Estimates, from a fitted model

Columns: ML-estimated Poisson's ratio ν; ML-estimated Debye temperature θ_D [K]; ML-estimated average atomic volume [Å³]; ML-estimated melting point T_m [K]
Hf1 In1 N1 Si1: 0.28 340 16.22 1600
Mg$_2$Si$_{0.9}$Ge$_{0.1}$O$_4$: 0.24 760 10.13 2100
Co1 Ir4 Pd5: 0.30 340 14.10 1800
N1 Si2: 0.20 680 13.87 1600
InH$_3$ (indigane): 0.26 230 14.14 350
Ga1 N1 Si4 Ti4: 0.21 630 13.74 1900
Co2 Ge1 H2 O5: 0.31 440 10.33 1200
Al$_{0.8}$Fe$_{0.316}$Co$_{6.004}$W$_{0.88}$: 0.28 470 11.49 1600
Cr2 Ga2 O7 Sr1: 0.32 430 13.08 2000
F: 0.27 160 15.15 78
VN$_{0.3856}$Ge$_{0.5784}$: 0.30 450 12.18 1700
Ca1 H2 S2: 0.27 280 18.38 850
Cu3 Ga1: 0.35 320 12.45 1100
Eu3 Ge4 Ir4 Pd1: 0.32 210 18.77 1700
hexagonal Au1 Ge1 (P6$_3$/mmc, No. 194): 0.37 180 18.75 680
Eu2 Mg1 O7 Ti2: 0.27 510 12.16 2000
TiC$_{0.12}$As$_{0.88}$: 0.24 440 16.41 2000
Cu$_2$Ge$_{0.98}$Ga$_{0.02}$Se$_3$: 0.28 250 21.7 980
O12 Si3 Y2 Zn3: 0.31 520 11.90 1800
Ba$_{0.98}$Mn$_{0.02}$O: 0.29 280 21.0 2100
Dy1 Ga3 S12 Y4: 0.30 310 22.1 1500
Ti$_{0.6}$Nb$_{0.4}$: 0.39 240 17.70 1800
Mo2 O9 Sr3: 0.30 350 14.13 1500
Al2 Ba1 Dy2 O7: 0.25 520 12.15 2100